triclinic Si12H16ClN3O2S (P-1); ML-r2SCAN+rVV10 shifted to the HSE06 gap; long-wavelength index of refraction: 1.9
orthorhombic Pt2PdMg8 (Immm); ML-DFT (r2SCAN); crystal density: 5.8 g cm⁻³
SmBiS3 (P21/m); ML-r2SCAN+rVV10 (remark: 4f moments left out); magnetic moment: 0.00 Bohr magnetons per atom
orthorhombic HfSc2O5 (Cmc21), 300 K; ML-DFT (r2SCAN); isochoric volumetric heat capacity: 2.4 MJ/(m³ K)
monoclinic Ti5Ge (C2/m); ML-DFT (r2SCAN); crystal density: 5.2 g cm⁻³
tetragonal InHf6Mg (P4/mmm); ML-DFT (r2SCAN); real part of the relative permittivity at 633 nm: -6
rhombohedral NiIr3 (R-3m); ML-DFT (r2SCAN); imaginary dielectric function ε2 (interband only) at 5 eV: 6.0
orthorhombic Sn3K6As5 (Pmmn); ML-r2SCAN+rVV10 shifted to the HSE06 gap; n (E ∥ c, λ = 589 nm): 3.4
monoclinic V5Ti3Ba6N14 (P2/m); ML-DFT (r2SCAN); volume per atom: 15 Å³ per atom
NaSrAlTiO5 (C2); ML-r2SCAN shifted to the HSE06 gap; coefficient of direct absorption for 589 nm light: 0 per μm
tetragonal NiCo2Mn (P4/mmm); ML-DFT (r2SCAN); absorption cross section per unit volume of a small sphere in water from 400 to 700 nm: 12 μm²/μm³
monoclinic Pd3Cu3Nb3Ti3Ta4 (Cm); ML-DFT (r2SCAN); lowest plasmon energy: 16 eV